Estimated by a model fitted to DFT

crystal; theory; remark; separation work [J/m²]
hexagonal MoTe₂(0001) on hexagonal GaN(0001)A; estimated r2SCAN+rVV10; -; 0.7
Im-3m K(111) on P63/mmc Ti2AlC(0001); estimated r2SCAN+rVV10; -; 0.92
hexagonal Re(0001) on cubic NaF(100); estimated r2SCAN+rVV10; this method failed a lab check: work of separation; 0.46
trigonal CaMg₂N₂(0001) on cubic SiC₂N₄(111); estimated r2SCAN+rVV10; -; 1.53
hexagonal MnSb(101̄1) on bcc Li(110); estimated r2SCAN+rVV10; -; 2
cubic Co₂MnSi(111) on orthorhombic AgCuS(001); estimated r2SCAN+rVV10; this method failed a lab check: work of separation; 2.82
orthorhombic BaPd(010) on palmierite-type Sr₃V₂O₈(0001); estimated r2SCAN+rVV10; this method failed a lab check: work of separation; 0.88
β′-TaRu(101) on tetragonal Ti₅Te₄(110); estimated r2SCAN+rVV10; -; 2.04
P4/mmm TiAl(110) on Fm-3m LiF(100); estimated r2SCAN+rVV10; this method failed a lab check: work of separation; 0.63
cubic Nb₃Sn(110) on hexagonal Nb₂AlC(0001); estimated r2SCAN+rVV10; -; 4.43
rhombohedral NaLuS₂(101̄4) on orthorhombic SiSe₂(010); estimated r2SCAN+rVV10; -; 0.24
orthorhombic Ti₃B₄(001) on monoclinic TaSe₃(001); estimated r2SCAN+rVV10; -; 2.15
C2/c ZrMo2O8(20-1) on F-43m ZnS(111)A; estimated r2SCAN+rVV10; -; 1.14
F-43m ScPtSb(110) on Cmcm BaZnOS(010); estimated r2SCAN+rVV10; -; 0.67
cubic SrTl(110) on orthorhombic CaTi₂O₄(001); estimated r2SCAN+rVV10; -; 1.16
hexagonal WSe₂(0001) on monoclinic As₂Se₃(010); estimated r2SCAN+rVV10; -; 0.27
cubic TiC(100) on hcp Lu(0001); estimated r2SCAN+rVV10; -; 3.16
α-Al(100) on rhombohedral NiS(101̄1); estimated r2SCAN+rVV10; -; 2.04
Pm-3m ScPt(110) on Fm-3m PtIn2(111); estimated r2SCAN+rVV10; -; 1.86
orthorhombic CaAg(111) on hcp Os(0001); estimated r2SCAN+rVV10; -; 2.92
trigonal Ta₂C(011̄1) on cubic LiBr(100); estimated r2SCAN+rVV10; this method failed a lab check: work of separation; 0.55
P42/mnm MoO2(001) on I41/a BaMoO4(001); estimated r2SCAN+rVV10; this method failed a lab check: work of separation; 1.05
orthorhombic TaNi₃(010) on cubic MgPd(100); estimated r2SCAN+rVV10; -; 3.81
antiperovskite Ti₃AlC(100) on cubic ZrN(100); estimated r2SCAN+rVV10; -; 2.76